A fitted model's guesses for real and hypothetical materials:

crystal; space group; method; interband contribution to ε2 at 5 eV
Lu5GeS4; I4/m; ML-r2SCAN; 5.0
ScCrRh6; P4/mmm; ML-r2SCAN; 7.3
Bi2Rh4MgSn3; I4/mcm; ML-r2SCAN; 9
ZrNbNi6; Pmm2; ML-r2SCAN; 10
Ti2V2Ga; C2/m; ML-r2SCAN; 8.1
Y5Rh2Ge; I4/mcm; ML-r2SCAN; 6.8
PtCa4Au; C2/m; ML-r2SCAN; 4.3
MgCoRhGe; F-43m; ML-r2SCAN; 8.1
Ba2Ag4SnPbSe8; P21/m; ML-r2SCAN+rVV10; 7.5
Sc3Ga; Pm-3n; ML-r2SCAN; 7.5
CuAgOs4; I4/mcm; ML-r2SCAN; 9
NbW5Rh4; P4/mmm; ML-r2SCAN; 16
Ta8Ni4AgAu3N4; I41md; ML-r2SCAN; 10
TmCoC; P42/mmc; ML-r2SCAN; 5.9
TiPt2Cu; P4/mmm; ML-r2SCAN+rVV10; 8.4
Sc2Fe9Ga; P4/mmm; ML-r2SCAN; 7.2
Y4Nb2SiB6; I4/mmm; ML-r2SCAN; 9
Ni2CTe3; Pmmn; ML-r2SCAN; 6.7
Y2Ta5V2B11; C2; ML-r2SCAN; 11
SrScAl2Ga2; P-3m1; ML-r2SCAN; 7.4
Y2AsS; R-3m; ML-r2SCAN+rVV10; 7.0
SrPAgAu; F-43m; ML-r2SCAN; 6.5
Zr4Co7Rh5Pb2; Fmmm; ML-r2SCAN; 9
ScPd2Al3; P6/mmm; ML-r2SCAN; 8.0
CoPIrPd; Immm; ML-r2SCAN; 9
Sr2CaMg2ZrAg2; Amm2; ML-r2SCAN; 3.1
ErHf28Zn2Cr7Ru35; R3m; ML-r2SCAN; 14
Mg3ZrPd2; Amm2; ML-r2SCAN; 6.1
Cu2Pt5B4; Fmmm; ML-r2SCAN; 8.3
Ca2Au2Pt2As3; I-4m2; ML-r2SCAN; 7.0
Li2ScZn4; R-3m; ML-r2SCAN; 6.1
SmNb5C5; F-43m; ML-r2SCAN; 11